{"compound": "Zn2Ga5Ag5Hg3Te15", "space_group": "Cmmm", "system": "rhodium dopant on a mercury site (Rh_Hg), in the growth that favours it most", "method": "ML-r2SCAN+rVV10 with HSE06 band edges", "remark": "further charges may be stable", "formation energy with Fermi level at valence band top (charge -1) [eV]": 2.1}
{"compound": "HgCd2Te2Se", "space_group": "Cmc2_1", "system": "indium dopant on a cadmium site (In_Cd), in the growth that favours it most", "method": "ML-r2SCAN+rVV10 with HSE06 band edges", "remark": "further charges may be stable", "formation energy with Fermi level at valence band top (charge -1) [eV]": 2.2}
{"compound": "AcCl3", "space_group": "P63/m", "system": "O on Cl's site, in the growth that favours it most", "method": "ML-r2SCAN+rVV10 with HSE06 band edges", "remark": "further charges may be stable", "formation energy with Fermi level at valence band top (charge -1) [eV]": 3.5}
{"compound": "HfSe2", "space_group": "R-3m", "system": "Ta on Hf's site, in the growth that favours it most", "method": "ML-r2SCAN+rVV10 with HSE06 band edges", "remark": "further charges may be stable", "formation energy with Fermi level at valence band top (charge -1) [eV]": 1.7}
{"compound": "Nb2PS10", "space_group": "P21212", "system": "Se on S's site, in the growth that favours it most", "method": "ML-r2SCAN+rVV10 with HSE06 band edges", "remark": "further charges may be stable", "formation energy with Fermi level at valence band top (charge -1) [eV]": 2.7}
{"compound": "Al2Si2O7", "space_group": "C2/c", "system": "chlorine dopant on an oxygen site (Cl_O), in the growth that favours it most", "method": "ML-r2SCAN with HSE06 band edges", "remark": "further charges may be stable", "formation energy with Fermi level at valence band top (charge -1) [eV]": 8.9}
{"compound": "Ba2O2(SO3)", "space_group": "Aem2", "system": "zirconium dopant on a barium site (Zr_Ba), in the growth that favours it most", "method": "ML-r2SCAN+rVV10 with HSE06 band edges", "remark": "further charges may be stable", "formation energy with Fermi level at valence band top (charge -1) [eV]": 8.3}
{"compound": "K2Rb2GdH2F9", "space_group": "I4/mcm", "system": "copper at an interstitial site (Cu_i), in the growth that favours it most", "method": "ML-r2SCAN with HSE06 band edges", "remark": "further charges may be stable", "formation energy with Fermi level at valence band top (charge -1) [eV]": 10.2}
{"compound": "BTe", "space_group": "P6_3/mmc", "system": "hydrogen at an interstitial site (H_i), in the growth that favours it most", "method": "ML-r2SCAN+rVV10 with HSE06 band edges", "remark": "further charges may be stable", "formation energy with Fermi level at valence band top (charge -1) [eV]": 2.8}
{"compound": "Ag2InAlPo4", "space_group": "I-4", "system": "polonium vacancy (V_Po), in the growth that favours it most", "method": "ML-r2SCAN+rVV10 with HSE06 band edges", "remark": "further charges may be stable", "formation energy with Fermi level at valence band top (charge -1) [eV]": 2.4}
{"compound": "kesterite Cu2MgSnSe4", "system": "lithium dopant on a magnesium site (Li_Mg), in the growth that favours it most", "method": "ML-r2SCAN with HSE06 band edges", "remark": "further charges may be stable", "formation energy with Fermi level at valence band top (charge -1) [eV]": 0.7}
{"compound": "WMoS4", "space_group": "P-6m2", "system": "rhenium dopant on a molybdenum site (Re_Mo), in the growth that favours it most", "method": "ML-r2SCAN+rVV10 with HSE06 band edges", "remark": "further charges may be stable", "formation energy with Fermi level at valence band top (charge -1) [eV]": 2.6}
{"compound": "Al11O15N", "space_group": "P1", "system": "beryllium dopant on an aluminum site (Be_Al), in the growth that favours it most", "method": "ML-r2SCAN with HSE06 band edges", "remark": "further charges may be stable", "formation energy with Fermi level at valence band top (charge -1) [eV]": 4.7}
{"compound": "MgCd2Te3", "space_group": "Cc", "system": "silver dopant on a magnesium site (Ag_Mg), in the growth that favours it most", "method": "ML-r2SCAN+rVV10 with HSE06 band edges", "remark": "further charges may be stable", "formation energy with Fermi level at valence band top (charge -1) [eV]": 1.4}
{"compound": "BeSiN2", "space_group": "Pna2_1", "system": "nitrogen-on-silicon antisite defect (N_Si), in the growth that favours it most", "method": "ML-r2SCAN with HSE06 band edges", "remark": "further charges may be stable", "formation energy with Fermi level at valence band top (charge -1) [eV]": 12.1}
{"compound": "LiBeP", "space_group": "P4/nmm", "system": "Sc on Be's site, in the growth that favours it most", "method": "ML-r2SCAN with HSE06 band edges", "remark": "further charges may be stable", "formation energy with Fermi level at valence band top (charge -1) [eV]": 4.4}
{"compound": "K4SnO4", "space_group": "P-1", "system": "nitrogen dopant on an oxygen site (N_O), in the growth that favours it most", "method": "ML-r2SCAN with HSE06 band edges", "remark": "further charges may be stable", "formation energy with Fermi level at valence band top (charge -1) [eV]": 5.5}
{"compound": "In2GeO", "space_group": "I-42d", "system": "oxygen-on-indium antisite defect (O_In), in the growth that favours it most", "method": "ML-r2SCAN+rVV10 with HSE06 band edges", "remark": "further charges may be stable", "formation energy with Fermi level at valence band top (charge -1) [eV]": 2.8}
{"compound": "Hf(SO3)2", "space_group": "P2_1/c", "system": "oxygen vacancy (V_O), in the growth that favours it most", "method": "ML-r2SCAN with HSE06 band edges", "remark": "further charges may be stable", "formation energy with Fermi level at valence band top (charge -1) [eV]": 6.0}
{"compound": "K2CaP4O12", "space_group": "I-4", "system": "boron dopant on an oxygen site (B_O), in the growth that favours it most", "method": "ML-r2SCAN with HSE06 band edges", "remark": "further charges may be stable", "formation energy with Fermi level at valence band top (charge -1) [eV]": 8.3}
{"compound": "InB2O4F", "space_group": "P3_2", "system": "fluorine self-interstitial (F_i), in the growth that favours it most", "method": "ML-r2SCAN with HSE06 band edges", "remark": "further charges may be stable", "formation energy with Fermi level at valence band top (charge -1) [eV]": 5.0}
{"compound": "La2C3O9", "space_group": "P6_3/m", "system": "yttrium dopant on a lanthanum site (Y_La), in the growth that favours it most", "method": "ML-r2SCAN with HSE06 band edges", "remark": "further charges may be stable", "formation energy with Fermi level at valence band top (charge -1) [eV]": 6.5}
{"compound": "Li4Ta3NbO12", "space_group": "C2", "system": "Nb vacancy, in the growth that favours it most", "method": "ML-r2SCAN with HSE06 band edges", "remark": "further charges may be stable", "formation energy with Fermi level at valence band top (charge -1) [eV]": 8.3}
{"compound": "TiS2", "space_group": "P-3m1", "system": "germanium dopant on a titanium site (Ge_Ti), in the growth that favours it most", "method": "ML-r2SCAN+rVV10 with HSE06 band edges", "remark": "further charges may be stable", "formation energy with Fermi level at valence band top (charge -1) [eV]": 1.5}
{"compound": "Ag2ZnCS4", "space_group": "I-42m", "system": "sulfur vacancy (V_S), in the growth that favours it most", "method": "ML-r2SCAN with HSE06 band edges", "remark": "further charges may be stable", "formation energy with Fermi level at valence band top (charge -1) [eV]": 3.3}
{"compound": "Cs6BePCl12", "space_group": "P-1", "system": "potassium dopant on a cesium site (K_Cs), in the growth that favours it most", "method": "ML-r2SCAN+rVV10 with HSE06 band edges", "remark": "further charges may be stable", "formation energy with Fermi level at valence band top (charge -1) [eV]": 3.0}
{"compound": "Sr5Mo2N7", "space_group": "P-1", "system": "B on N's site, in the growth that favours it most", "method": "ML-r2SCAN with HSE06 band edges", "remark": "further charges may be stable", "formation energy with Fermi level at valence band top (charge -1) [eV]": 3.7}
{"compound": "MgCdSn2As4", "space_group": "I-4", "system": "indium dopant on a tin site (In_Sn), in the growth that favours it most", "method": "ML-r2SCAN+rVV10 with HSE06 band edges", "remark": "further charges may be stable", "formation energy with Fermi level at valence band top (charge -1) [eV]": 0.9}
{"compound": "Al4Sb3As", "space_group": "P-43m", "system": "arsenic-on-aluminum antisite defect (As_Al), in the growth that favours it most", "method": "ML-r2SCAN+rVV10 with HSE06 band edges", "remark": "further charges may be stable", "formation energy with Fermi level at valence band top (charge -1) [eV]": 3.8}
{"compound": "Ag3NbSe2S2", "space_group": "Cmm2", "system": "Nb on Ag's site, in the growth that favours it most", "method": "ML-r2SCAN+rVV10 with HSE06 band edges", "remark": "further charges may be stable", "formation energy with Fermi level at valence band top (charge -1) [eV]": 4.8}
{"compound": "BaCu6Ge2S8", "space_group": "Pbcm", "system": "arsenic dopant on a germanium site (As_Ge), in the growth that favours it most", "method": "ML-r2SCAN with HSE06 band edges", "remark": "further charges may be stable", "formation energy with Fermi level at valence band top (charge -1) [eV]": 2.2}
{"compound": "GaSb", "space_group": "F-43m", "system": "germanium dopant on a gallium site (Ge_Ga), in the growth that favours it most", "method": "ML-r2SCAN+rVV10 with HSE06 band edges", "remark": "further charges may be stable", "formation energy with Fermi level at valence band top (charge -1) [eV]": 2.2}